A fitted model's guesses (not simulated directly):

Calculations on GaBi(PO4)2 (C2) with ML-DFT (r2SCAN) (remark: without LO-TO splitting) yield a top zone-centre optical mode of 1152 1/cm. With ML-DFT (r2SCAN), we obtain for KBaCdSiF9 (R-3) (remark: without LO-TO splitting) a top zone-centre optical mode of 693 1/cm. Calculations on Ba2CrIrO8 (P-1) with ML-DFT (r2SCAN) (remark: without LO-TO splitting) yield a top zone-centre optical mode of 861 1/cm. With ML-r²SCAN+rVV10, we obtain for Ca3Pt2N (P-62m) (remark: without LO-TO splitting) a top zone-centre optical mode of 618 1/cm. Calculations on BiIn2S4 (P4/nnc) with ML-DFT (r2SCAN) (remark: without LO-TO splitting) yield a top zone-centre optical mode of 350 1/cm. With ML-DFT (r2SCAN), we obtain for ScReO5 (Pnma) (remark: without LO-TO splitting) a top zone-centre optical mode of 1034 1/cm. With ML-hybrid DFT (HSE06), we obtain for CaYAgSe3 (P21/m) (remark: without LO-TO splitting) a top zone-centre optical mode of 217 1/cm. Calculations on Li2C2O2N8·4H2O (P-1) with ML-r²SCAN+rVV10 (remark: without LO-TO splitting) yield a top zone-centre optical mode of 3649 1/cm. Calculations on ZnBe2Se3 (I-4m2) with ML-r²SCAN+rVV10 (remark: without LO-TO splitting) yield a top zone-centre optical mode of 551 1/cm. Calculations on Mg2Pb3O8 (C2/m) with ML-DFT (r2SCAN) (remark: without LO-TO splitting) yield a top zone-centre optical mode of 601 1/cm. With ML-DFT (r2SCAN), we obtain for La2Si2O7 (P21/c) (remark: without LO-TO splitting) a top zone-centre optical mode of 1074 1/cm. With ML-DFT (r2SCAN), we obtain for LiInGeO4 (Pnma) (remark: without LO-TO splitting) a top zone-centre optical mode of 844 1/cm.